* NaTaAl₂N₂₀ (#221): ML-r2SCAN bulk modulus B 43.7 GPa
* MgAlGa₄Ni₂Pt₈ (#85): ML-r2SCAN bulk modulus B 202 GPa
* PtAu (#59): ML-r2SCAN bulk modulus B 203 GPa
* K₄Mn₂Si₃O₁₀ (#15): ML-r²SCAN+U bulk modulus B 59 GPa
* Pb₂SiTe₂Se (#36): ML-r²SCAN+rVV10 bulk modulus B 28.0 GPa
* SrCu₂Al₃ (#191): ML-r2SCAN bulk modulus B 83 GPa
* Y₂ZrSc₂P₅ (#123): ML-r2SCAN bulk modulus B 105 GPa
* Pt₃Mg₃Pd₂Ag (#189): ML-r2SCAN bulk modulus B 141 GPa
* PbAlIrO₆ (#33): ML-r2SCAN bulk modulus B 175 GPa
* Mg₂SSe (#8): ML-r²SCAN+rVV10 bulk modulus B 54 GPa
* Mn₅(TeO₃)₄F₂ (#62): ML-r²SCAN+U+rVV10 bulk modulus B 62 GPa
* InSbSe (#8): ML-r²SCAN+rVV10 bulk modulus B 25.1 GPa